Machine-learning estimates, not calculations

We ran estimated HSE06 on diffusing I interstitials with charge +1 in SiC (3C) and found that its energy barrier for diffusion (excluding formation) is 1.75 eV.